Ga3In3YSr (space group #150); ML-r²SCAN; shear elastic modulus 25 GPa
Ti4Sc2RbB10O2 (space group #187); ML-r²SCAN; shear elastic modulus 159 GPa
Hf6Zn2In3Cu (space group Fm-3m); ML-r²SCAN+rVV10; shear elastic modulus 41 GPa
Zr2AsPS2 (space group #44); ML-r²SCAN; shear elastic modulus 75 GPa